Values estimated by a neural network (not first-principles results)

ML-r²SCAN run on intermetallic La₂MnRu₃(101̄1) surface (R3̄m) finished: electron work function = 2.51 eV
ML-r²SCAN+rVV10 with HSE06 band edges run on F-43m AlSb(110) on Cmc21 Sr2Nb2O7(010) finished: VBO (film relative to the substrate) = 3.72 eV
ML-r²SCAN run on gugiaite (Ca₂BeSi₂O₇), (201) face finished: surface energy σ = 1.14 J/m^2
ML-r²SCAN run on TlSc11Al12N24 (Pm), (102) surface finished: ionization potential = 4.45 eV